These calculated values have been blurred a little, so none is exact.

For the segregation energy E_seg from the Si0.25Ge0.75 interior for substitutional P on Ge or Si sites at the Ge/Si0.25Ge0.75(001) interface (0.79×10¹⁴ per cm²) (remark: the alloy is an ordered stand-in), the approximate r²SCAN value is 0.0 eV.
The approximate HSE06 (Ansatz, on a learned potential's structure, coarse mesh) value of the mean segregation energy ΔE_seg per point defect for the Cu Σ3(111) GB with O substituting for Cu at the tight site in a 7× supercell is about 0.2 eV.
As for Cmcm TiSi2(010)/Cm InGa3N4(010) [wurtzite (11-20)] (remark: this method failed a lab check: a barrier's change between two metals on one substrate), the Schottky barrier to the valence band with approximate r2SCAN+rVV10 with HSE06 band edges comes out at about 1.7 eV.
If you need the ΔE_c (Hg0.3125Zn0.6875Se0.5Te0.5 relative to GaSb) for the GaSb/Hg0.3125Zn0.6875Se0.5Te0.5 heterojunction on GaSb(110) (remark: this method failed a lab check: barrier for electrons), approximate HSE06 + spin-orbit coupling gives -0.33 eV.
The approximate r²SCAN three-dimensional migration energy for Vac(Al)-mediated Be(Al) diffusion in AlAs (aluminium arsenide) (F-43m, cubic, zinc-blende, q = -4) (remark: The guest and the vacancy have formal charges of one sign, so they may repel, and be kept together only by the definition) is about 2.1 eV.
For Sn(100) on Ta2O5(110) (B-type pentoxide structure) (remark: this method failed a lab check: a work of adhesion's change between two substrates), the work of separation expected from approximate r2SCAN+rVV10 is about 0.13 J m-2.
The approximate HSE06 data give the complex binding energy (> 0 is attractive) for neutral defects for Y(Hf)–Y(Hf) in HfZrO4 (hafnium zirconate) (Pc, monoclinic, an ordered alloy) as 0.0 eV.
Density functional theory with approximate PBE0 puts the transition level (2-/0) above E_v for Al(Si)–F(O) in hafnon (hafnium orthosilicate) (remark: Al_Si–F_O(-2) has rearranged away from the named sites; the host may rearrange around Al_Si–F_O(-2)) at 6.5 eV.
The approximate HSE06 functional places the complex binding energy (> 0 is attractive) for Ti(Al)′ + Y(Al)× ⇌ (Ti(Al)-Y(Al))′ for Ti on Al's site next to Y on Al's site in wurtzite AlN (P63mc) at 0.6 eV.
With the approximate HSE06 functional, the [0 0 1] migration barrier for interstitial Zr diffusion in HfO2 (hafnium dioxide) (Pca2_1, orthorhombic, polar orthorhombic, q = +4) (remark: r2SCAN's barrier changed by +0.48 eV from the smaller supercell to the larger, so it may not be converged in the cell's size) works out to 2.4 eV.
As for N on O's site next to interstitial H in InGaZnO4 (P2/m, an ordered alloy) (remark: N_O–H_i(+5) may not be converged; N_O(+5) may not be converged), the complex binding energy (> 0 is attractive) for p-type limit, E_F = E_v with approximate HSE06 comes out at about -1.6 eV.
Property: vacancy–solute binding energy (positive values indicate attraction); system: Vac(W)-mediated Cu(W) diffusion in W (wolfram) (Im-3m, cubic, bcc); approximate r²SCAN value: 0.3 eV.
For a-Ti0.50Si0.50/Si contact sample 6 with interstitial As in the film (site 3, neighbors: 2 Ti, 6 Si), we find the approximate r2SCAN (VASP, unrelaxed) Φ_Bn shift to be -0.09 eV.
The impurity segregation energy from the bulk obtained with approximate HSE06 + spin-orbit coupling for the Al-doped a-Ti0.50(Si,Ge)0.50/Si0.5Ge0.5 contact (sample 4, dopant on Ge site 3 of the film, next to 4 Ti, 2 Ge and 1 Si) is about -0.6 eV.
Based on approximate r2SCAN+rVV10 with HSE06 band edges, the Schottky barrier to the conduction band for Pm-3m VRh3(100)/I-42d MgGeAs2(001) (remark: this method failed a lab check: a barrier's change between two metals on one substrate) is estimated at about 1.66 eV.
For O dissolved in Cu at 600 K, we find the approximate r²SCAN intergranular segregation free energy to be -1.06 eV.
